# ML estimates for known or invented materials

ML-r2SCAN run on K2VTe3O12 [R-3m] finished: hole effective mass m_p* = 11 m0
ML-r2SCAN run on ErNiSn [Pnnm] finished: electron-phonon resistivity at 300 K = 34 μΩ-cm
an ML model of the bands' velocities (r2SCAN, with PBEsol's spin-orbit correction) run on SrIn2 [Imma] finished: r2SCAN plasma frequency = 2.8 eV
ML-r2SCAN+rVV10 with HSE06 band edges run on Bi2Sn2O7(110) (Fd-3m)/RbHgF3(110) (Pm-3m) heterointerface finished: hole barrier from the film into the substrate = 0.1 eV
ML-PBEsol run on FeNi [C2/m] finished: electron-phonon resistivity at 300 K = 3.0 μΩ-cm
an ML model of the study of a defect (r2SCAN, against HSE06's band edges) run on GeO2 [P21/c], S(i) defect (remark: further charges may be stable) finished: ΔE_f of the defect at midgap under optimal growth conditions for its formation = 5.1 eV
ML-r2SCAN run on YPd4Ge12 [Im-3] finished: electron-phonon resistivity at 300 K = 96 μΩ-cm
ML-HSE06 run on Zn3SrNi4O12 [Amm2] finished: estimated E_g = 1.9 eV
ML-r2SCAN run on Ca3U6Cu2PbO24 [Cc] finished: hole effective mass m_p* = 10 m0
ML-r2SCAN run on Hf2Fe17 [P63/mmc] finished: electron-phonon resistivity at 300 K = 36 μΩ-cm
ML-r2SCAN+rVV10 run on Na8Mg2ZrSn2S12 [I-4] finished: electron effective mass = 1.7 m0
ML-r2SCAN run on BaGa4SiAgGe2Mo [P-1] finished: formation energy from the elements = -0.2 eV per atom
ML-r2SCAN+rVV10 with HSE06 band edges run on YNiSb(100) (F-43m) covered by Mg(10-11) (P63/mmc) (remark: this method failed a lab check) finished: electron Schottky barrier = 0.1 eV
ML-r2SCAN+rVV10 run on RbKBa4Se5 [P2/m] finished: modulus of elasticity in shear = 19 GPa
ML-r2SCAN+rVV10 run on monolayer Bi2Te3/Ni(100) interface finished: unrelaxed separation energy per unit area = 2.8 J/m^2
ML-r2SCAN with HSE06's shift run on glassy AsSe (atomic ratio As:Se = 49:51) (remark: a learned potential made the glass; this method failed a lab check) finished: estimated Tauc gap = 1.4 eV
ML-HSE06 + spin-orbit coupling run on In0.5625Ga0.4375As0.875Sb0.125/In0.625Ga0.375As0.5625Sb0.4375 on InP(001) (remark: this method failed a lab check) finished: hole barrier from the first layer into the second layer = -0.4 eV
ML-r2SCAN run on Mg3BAu4O2F17 [C2] (remark: without LO-TO splitting) finished: ω_max(Γ) = 1061 cm⁻¹
ML-r2SCAN+rVV10 run on Mg2CdZn2Te5 [I-4m2] finished: electron effective mass = 0.16 m0
ML-r2SCAN+rVV10 run on La5SnN4 [I4/m] finished: estimated E_g = 0.0 eV
ML-r2SCAN run on MgZn2Ir2Rh [P-3m1] finished: modulus of elasticity in shear = 91 GPa
ML-r2SCAN with HSE06 band edges run on C8H6BrN3S [P21/c], v(Br) defect, growth conditions most conducive to defect formation (remark: further charges may be stable) finished: defect formation enthalpy with the Fermi energy at midgap = 1.6 eV
ML-r2SCAN run on LaVO [P4/nmm], neutral Va(O) defect, O-rich limit finished: energy of formation = 6.5 eV
ML-r2SCAN run on Ga6MoO12 [P-1], temperature: 300 finished: direction-averaged phonon thermal conductivity of the isotopically pure crystal at room temperature from the Boltzmann transport equation with r2SCAN = 3.2 W/mK
ML-r2SCAN run on Y7Zr3Se6N3O30 [Pna21] finished: optical permittivity ε_opt = 3.7
ML-r2SCAN+rVV10 run on YNI [R-3m], evaluated at temperature T = 300 K finished: isotopically pure lattice thermal conductivity = 8 W/mK
ML-r2SCAN run on Ni2Sb [I4/mmm] finished: estimated E_g = 0.0 eV
ML-HSE06 run on VRh2Pt3 [Fddd] finished: estimated E_g = 0.0 eV
ML-r2SCAN+rVV10 with HSE06 band edges run on MgO(100) (Fm-3m) covered by YPd3(100) (Pm-3m) (remark: this method failed a lab check) finished: electron Schottky barrier = 3.4 eV
ML-r2SCAN+rVV10 run on amorphous B63Ca18Si13Al6 oxide (remark: a learned potential made the glass) finished: energy of formation = -2.8 eV per atom
ML-r2SCAN+rVV10 run on Li2S(110) (Fm-3m)/Na2O(110) (Fm-3m) (remark: this method failed a lab check) finished: ideal work of separation = 1.2 J/m^2
ML-HSE06 run on Ca4GeP4 [P42/nmc], Co(Ge) defect (remark: further charges may be stable) finished: trap level E_t − E_v (0/+1) = 0.1 eV